Values estimated by a neural network for possibly hypothetical materials (not simulated directly)

With ML-r²SCAN, we obtain for Li8PuO6 [R-3] an equivalent Debye temperature for the first phonon frequency moment of 746 K.
With ML-r²SCAN+U, we obtain for LiCaFeF6 [P-31c] an equivalent Debye temperature for the first phonon frequency moment of 550 K.
With ML-r²SCAN+rVV10, we obtain for ordered Ba1.5Sr1.5Sn2Se2.5S2.5 [P-1] an equivalent Debye temperature for the first phonon frequency moment of 246 K.
Calculations on Ra2Fe2OSe2F2 [I4/mmm] with ML-r²SCAN yield an equivalent Debye temperature for the first phonon frequency moment of 315 K.
Calculations on FrSeF5 [P21/m] with ML-r²SCAN yield an equivalent Debye temperature for the first phonon frequency moment of 452 K.
Calculations on AsSiTe3 [R-3] with ML-r²SCAN+rVV10 yield an equivalent Debye temperature for the first phonon frequency moment of 276 K.
With ML-r²SCAN+rVV10, we obtain for Cu3SnP7 [P21/m] an equivalent Debye temperature for the first phonon frequency moment of 492 K.
Calculations on Pu2SnS5 [Pbam] with ML-r²SCAN yield an equivalent Debye temperature for the first phonon frequency moment of 335 K.
With ML-r²SCAN, we obtain for NaScO2 [P63/mmc] an equivalent Debye temperature for the first phonon frequency moment of 638 K.
With ML-r²SCAN+rVV10, we obtain for Ta3CoNi8P4 [Pnma] an equivalent Debye temperature for the first phonon frequency moment of 432 K.
With ML-r²SCAN, we obtain for Ba6Hf2Cu3Te6F8 [P3m1] an equivalent Debye temperature for the first phonon frequency moment of 270 K.
Calculations on PbCdO3 [R3c] with ML-r²SCAN yield an equivalent Debye temperature for the first phonon frequency moment of 532 K.
With ML-r²SCAN, we obtain for ordered Sr0.5Ca0.5O2 [I4/mmm] an equivalent Debye temperature for the first phonon frequency moment of 583 K.
Calculations on ReAgP2 [P63/mmc] with ML-r²SCAN yield an equivalent Debye temperature for the first phonon frequency moment of 456 K.
Calculations on KYHP3O10 [P-1] with ML-r²SCAN yield an equivalent Debye temperature for the first phonon frequency moment of 1082 K.
With ML-r²SCAN, we obtain for Nb5Sc4 [P63/mcm] an equivalent Debye temperature for the first phonon frequency moment of 309 K.
Calculations on BaBiCeSe4 [P21/m] with ML-r²SCAN yield an equivalent Debye temperature for the first phonon frequency moment of 198 K.
With ML-r²SCAN, we obtain for NaPd4Co8 [I4/mmm] an equivalent Debye temperature for the first phonon frequency moment of 320 K.
With ML-r²SCAN+U, we obtain for Nb6V9Sn3Pd2O45 [P-1] an equivalent Debye temperature for the first phonon frequency moment of 748 K.
With ML-r²SCAN+rVV10, we obtain for CsBa2PbS4Cl [I4/mcm] an equivalent Debye temperature for the first phonon frequency moment of 257 K.
With ML-r²SCAN, we obtain for BRh7 [Fm-3m] an equivalent Debye temperature for the first phonon frequency moment of 403 K.
With ML-r²SCAN, we obtain for TaMoCN [Imm2] an equivalent Debye temperature for the first phonon frequency moment of 791 K.
With ML-r²SCAN, we obtain for FeAsO4 [Pnma] an equivalent Debye temperature for the first phonon frequency moment of 781 K.
With ML-r²SCAN, we obtain for TaN [P-6m2] an equivalent Debye temperature for the first phonon frequency moment of 736 K.
Calculations on Ca2Nb2O7 [P-1] with ML-r²SCAN yield an equivalent Debye temperature for the first phonon frequency moment of 682 K.
With ML-r²SCAN, we obtain for Mg3SeTe2 [Cc] an equivalent Debye temperature for the first phonon frequency moment of 320 K.
With ML-r²SCAN, we obtain for CaCu4Al8 [Immm] an equivalent Debye temperature for the first phonon frequency moment of 426 K.
With ML-r²SCAN, we obtain for Ta2Ga3Ge [Pmmn] an equivalent Debye temperature for the first phonon frequency moment of 303 K.
Calculations on BaSnP2Se8 [P-3] with ML-r²SCAN+rVV10 yield an equivalent Debye temperature for the first phonon frequency moment of 302 K.
Calculations on K2PdC2 [P-3m1] with ML-r²SCAN yield an equivalent Debye temperature for the first phonon frequency moment of 598 K.
With ML-r²SCAN+rVV10, we obtain for Rb2BeS2 [Ibam] an equivalent Debye temperature for the first phonon frequency moment of 391 K.
With ML-r²SCAN+rVV10, we obtain for Ag2InGaTe4 [I-42m] an equivalent Debye temperature for the first phonon frequency moment of 209 K.